Surrogate-model predictions for real and hypothetical materials (not calculations).

When Cs₂₄NbTh₁₂Se₃₅ [Cm] is calculated with ML-HSEsol, the estimated bandgap is 1.55 eV.
We ran ML-HSE06 on CsRb₂CdBr₅ [I4/mcm] and found that its estimated bandgap is 4.14 eV.